Crystal	Space group	System	Theory	Remark	Result
Mg5SbS6	C2/m	-	ML-DFT-r2SCAN	-	mean electron effective mass 1.2 m_e
CaIrNi6	P4/mmm	-	ML-r2SCAN+rVV10	-	predicted band gap 0.0 eV
Ibam SiSe2(010) on I4/m Ga2Te5(101)	-	-	ML-r2SCAN+rVV10 with HSE06 band edges	-	valence offset (film less substrate) -1.0 eV
Al0.5625Ga0.4375As/In0.1875Ga0.8125As0.625P0.375 on GaAs(001)	-	-	ML-HSE06+SOC	this method failed a lab check	electron barrier from the first layer into the second -0.3 eV
Mg5Se4S	R3m	(11-20) surface, from the bulk band edges	ML-DFT-r2SCAN	-	ionization energy 6.4 eV
YAg3Te3	R-3	-	ML-DFT-r2SCAN	without LO-TO splitting	highest zone-center phonon frequency 154 cm-1
interface of AlxGa1−xAs (x = 0.3125) with InxGa1−xAs (x = 0.0625) grown on GaAs(001)	-	-	ML-HSE06+SOC	this method failed a lab check	electron barrier from the first layer into the second -0.3 eV
a-Si31.5Sr2.7O65.8	-	-	ML-DFT-r2SCAN	a learned potential made the glass	formation energy -2.9 eV/atom